ML-r2SCAN+rVV10 predicts that GeH6N2 (P2_1/c, No. 14) has an average electron effective mass of 0.89 m_e.
ML-HSE06 with spin-orbit coupling where it matters, over all directions gives GdBi3O6 (R-3m) an average electron effective mass of 0.66 m_e.
ML-r2SCAN+rVV10 predicts that Lu2ZnSe4 (P6_3mc, No. 186) has an average electron effective mass of 0.35 m_e.
ML-r2SCAN+rVV10 predicts that Cs2ZrBr2Cl4 (P-1, No. 2) has an average electron effective mass of 3.4 m_e.